Rough figures, taken from calculations and perturbed at random

[approximate DFT-HSE06] diamond cubic silicon, Zn_Si–Co_i pair: binding energy of the complex for Zn_Si[2-] + Co_i[+] → (Zn_Si-Co_i)[-] (positive means attraction) = 1.62 eV
[approximate DFT-HSE06] 4H-silicon carbide [P6_3mc], Ga_Si–F_i pair: binding energy of the complex for Ga_Si[-] + F_i[+] → (Ga_Si-F_i)[0] (positive means attraction) = 0.62 eV
[approximate DFT-HSE06] zinc-blende gallium arsenide, S_As–H_i pair: binding energy of the complex for S_As[+] + H_i[-] → (S_As-H_i)[0] (positive means attraction) = 1.03 eV
[approximate DFT-HSE06] diamond-cubic Ge [Fd-3m], P on Ge's site next to interstitial F: binding energy of the complex for Fermi level at the valence band maximum (positive means attraction) = 0.18 eV
[approximate DFT-HSE06] zircon-type hafnium silicate, P_Si–v_Si pair (remark: P_Si–v_Si can rearrange into a lower defect; v_Si(0) can rearrange into a lower defect; v_Si can rearrange into a lower defect): binding energy of the complex for neutral defects (positive means attraction) = 4.74 eV
[approximate DFT-HSE06] 2H-MoS2 [P63/mmc], Ta on Mo's site next to a vacancy of Mo: binding energy of the complex for Ta_Mo[-] + v_Mo[0] → (Ta_Mo-v_Mo)[-] (positive means attraction) = 0.48 eV
[approximate DFT-HSE06] wurtzite aluminum nitride [P6_3mc], Mg_Al–v_N pair: binding energy of the complex for Mg_Al[-] + v_N[3+] → (Mg_Al-v_N)[2+] (positive means attraction) = 1.95 eV
[approximate DFT-HSE06] zinc-blende indium phosphide, C_P–Cd_In pair (remark: C_P–Cd_In(+2) can rearrange into a lower defect; the host may rearrange around C_P–Cd_In(+2); C_P–Cd_In can rearrange into a lower defect): binding energy of the complex for Fermi level at the valence band maximum (positive means attraction) = 0.45 eV
[approximate DFT-HSE06] monoclinic HfO2 [P21/c], S on O's site next to Ta on Hf's site (remark: some electrons of S_O–Ta_Hf(-2) may be the host's own; a level of S_O–Ta_Hf may be missing): binding energy of the complex for S_O[-] + Ta_Hf[-] → (S_O-Ta_Hf)[2-] (positive means attraction) = 0.32 eV
[approximate DFT-HSE06] rutile germanium dioxide [P4_2/mnm], As_Ge–Sb_Ge pair: binding energy of the complex for As_Ge[-] + Sb_Ge[+] → (As_Ge-Sb_Ge)[0] (positive means attraction) = 0.4 eV
[approximate DFT-HSE06] alpha-quartz silica, C_Si–F_O pair: binding energy of the complex for C_Si[0] + F_O[+] → (C_Si-F_O)[+] (positive means attraction) = 2.25 eV
[approximate DFT-HSE06] zinc-blende Si0.5Ge0.5, C_Si–H_i pair, ordered alloy (remark: C_Si–H_i(+1) can rearrange into a lower defect; C_Si–H_i can rearrange into a lower defect; C_Si(0) can rearrange into a lower defect): binding energy of the complex for C_Si[0] + H_i[+] → (C_Si-H_i)[+] (positive means attraction) = 0.29 eV
[approximate DFT-HSE06] alpha-alumina [R-3c], La_Al–Zn_Al pair (remark: La_Al–Zn_Al(+3) may not be converged; the host may rearrange around La_Al–Zn_Al(+3)): binding energy of the complex for La_Al[2+] + Zn_Al[+] → (La_Al-Zn_Al)[3+] (positive means attraction) = 0.12 eV
[approximate DFT-HSE06] beta-gallium oxide [C2/m], Li_Ga–Li_Ga pair: binding energy of the complex for Li_Ga[0] + Li_Ga[0] → (Li_Ga-Li_Ga)[0] (positive means attraction) = 1.98 eV
[approximate DFT-HSE06] wurtzite gallium nitride, Fe_Ga–v_Ga pair: binding energy of the complex for Fe_Ga[0] + v_Ga[3-] → (Fe_Ga-v_Ga)[3-] (positive means attraction) = 0.14 eV
[approximate DFT-HSE06] hexagonal lanthanum oxide, F_O–Ge_La pair (remark: the host may rearrange around F_O–Ge_La(-2)): binding energy of the complex for F_O[+] + Ge_La[3-] → (F_O-Ge_La)[2-] (positive means attraction) = 0.26 eV
[approximate DFT-HSE06] 2H-tungsten diselenide, Mo_W–v_W pair: binding energy of the complex for Mo_W[0] + v_W[3-] → (Mo_W-v_W)[3-] (positive means attraction) = -0.11 eV
[approximate DFT-HSE06] IGZO [P2/m], Hf_In–Zn_Ga pair, ordered alloy: binding energy of the complex for Hf_In[+] + Zn_Ga[-] → (Hf_In-Zn_Ga)[0] (positive means attraction) = 0.15 eV
[approximate DFT-HSE06] romarchite (tin monoxide), F_O–H_i pair: binding energy of the complex for Fermi level in the middle of the gap (positive means attraction) = -0.16 eV
[approximate DFT-HSE06] wurtzite zinc oxide [P6_3mc], Cl_O–S_O pair: binding energy of the complex for Cl_O[+] + S_O[0] → (Cl_O-S_O)[+] (positive means attraction) = 0.07 eV
[approximate DFT-HSE06] C [Fd-3m], Si on C's site next to Sn on C's site: binding energy of the complex for Si_C[0] + Sn_C[0] → (Si_C-Sn_C)[0] (positive means attraction) = -2.78 eV
[approximate DFT-HSE06] tungstenite (tungsten disulfide) [P6_3/mmc], N_S–Nb_W pair: binding energy of the complex for N_S[0] + Nb_W[-] → (N_S-Nb_W)[-] (positive means attraction) = -0.08 eV
[approximate DFT-HSE06] cassiterite (tin dioxide), Ga_Sn–Zn_Sn pair (remark: the host may rearrange around Ga_Sn–Zn_Sn(0)): binding energy of the complex for Ga_Sn[0] + Zn_Sn[0] → (Ga_Sn-Zn_Sn)[0] (positive means attraction) = 1.16 eV
[approximate DFT-HSE06] cubic Sc2O3 [Ia-3], vacancy of O next to a vacancy of Sc: binding energy of the complex for Fermi level in the middle of the gap (positive means attraction) = 2.49 eV
[approximate DFT-HSE06] zinc-blende gallium antimonide, v_Ga–H_i pair: binding energy of the complex for neutral defects (positive means attraction) = 2.27 eV
[approximate DFT-HSE06] rhombohedral lanthanum aluminate [R-3c], Ca_La–v_O pair: binding energy of the complex for Ca_La[0] + v_O[2+] → (Ca_La-v_O)[2+] (positive means attraction) = 0.45 eV
[approximate DFT-HSE06] HfZrO4 [Pc], Sr on Hf's site next to Sr on Hf's site, an ordered alloy (remark: the host may rearrange around Sr_Hf–Sr_Hf(+1); a lower state of Sr_Hf–Sr_Hf(+1) may be missing; the host may rearrange around Sr_Hf(+2)): binding energy of the complex for Fermi level at the host's own trapped hole's level (positive means attraction) = -0.13 eV
[approximate DFT-HSE06] anatase TiO2 [I41/amd], Al on Ti's site next to interstitial H (remark: the host may rearrange around Al_Ti(+1)): binding energy of the complex for Fermi level at the host's own trapped hole's level (positive means attraction) = -0.38 eV
[approximate DFT-HSE06] sphalerite zinc telluride, Cl_Te–Cl_Te pair (remark: the host may rearrange around Cl_Te–Cl_Te(0)): binding energy of the complex for neutral defects (positive means attraction) = 1.57 eV
[approximate DFT-HSE06] monoclinic ZrO2 [P21/c], C on O's site next to Nb on Zr's site: binding energy of the complex for neutral defects (positive means attraction) = 2.42 eV
[approximate DFT-HSE06] alpha-calcium fluoride, Na_Ca–H_i pair: binding energy of the complex for Fermi level at the conduction band minimum (positive means attraction) = -0.22 eV
[approximate DFT-HSE06] zinc-blende CdTe [F-43m], As on Te's site next to Ga on Cd's site: binding energy of the complex for neutral defects (positive means attraction) = 2.24 eV